Estimated by a model fitted to DFT

We ran ML-predicted r2SCAN+rVV10 on an orthorhombic ScAlO3(110)/SiO2(101) [I-42d] stack and found that its separation work is 3.44 J/m^2. We ran ML-predicted r2SCAN+rVV10 on Cmc21 MoP2(010) on Pm-3m TmAu(100) and found that its separation work is 3 J/m^2. When P4/mcc NbTe4(110) on Cmcm InI(001) is calculated with ML-predicted r2SCAN+rVV10 (remark: this method failed a lab check: work of separation), the separation work is 0.25 J/m^2.